## crystalline ZnVC2 on amorphous ZrO2 with 7 O/nm² between them
ML-r2SCAN results
remark: a learned potential made the glass
work of separation with slabs frozen at the interface geometry: 3.11 J m-2

## crystalline Os3Tc on amorphous Al2O3
ML-r2SCAN results
remark: a learned potential made the glass
work of separation with slabs frozen at the interface geometry: 1.53 J m-2

## crystalline HfZrN2 on amorphous ZrO2
ML-r2SCAN results
remark: a learned potential made the glass
work of separation with slabs frozen at the interface geometry: 2.41 J m-2

## Rh3Au on amorphous SiO2
ML-r2SCAN results
remark: a learned potential made the glass
work of separation with slabs frozen at the interface geometry: 0.26 J m-2

## Ru3Pd on amorphous Al2O3
ML-r2SCAN results
remark: a learned potential made the glass
work of separation with slabs frozen at the interface geometry: 1.30 J m-2

## crystalline RuTa on amorphous HfSiO4
ML-r2SCAN results
remark: a learned potential made the glass
work of separation with slabs frozen at the interface geometry: 2.36 J m-2

## crystalline TaZrN2 on amorphous HfSiO4
ML-r2SCAN results
remark: a learned potential made the glass
work of separation with slabs frozen at the interface geometry: 0.77 J m-2

## CuCo3 on amorphous HfO2
ML-r2SCAN results
remark: a learned potential made the glass
work of separation with slabs frozen at the interface geometry: 1.64 J m-2

## Ti3Ni on amorphous Al2O3
ML-r2SCAN results
remark: a learned potential made the glass
work of separation with slabs frozen at the interface geometry: 3.61 J m-2

## Ir3Sr on amorphous Al2O3
ML-r2SCAN results
remark: a learned potential made the glass
work of separation with slabs frozen at the interface geometry: 1.66 J m-2

## largely disordered PdY on amorphous ZrO2
ML-r2SCAN results
remark: a learned potential made the glass
work of separation with slabs frozen at the interface geometry: 4.20 J m-2

## largely disordered Al3Ti on amorphous Al2O3, with 2 O/nm² at the interface
ML-r2SCAN results
remark: a learned potential made the glass
work of separation with slabs frozen at the interface geometry: 2.02 J m-2